Inset: Li3Zn4P3H12O19; ML-estimated Debye temperature = 351 K.
What's the ML-estimated coefficient of linear thermal expansion of YBe2? It's 4.3 10⁻⁶/K.
Exercise 4. Use the fact that the ML-estimated maximum zone-centre phonon frequency of Rb2ReH9 is 2046 cm⁻¹.
Chapter 3 focuses on CaC4O6N4H4, with an ML-estimated volume per atom of 11.5 Å³ per atom.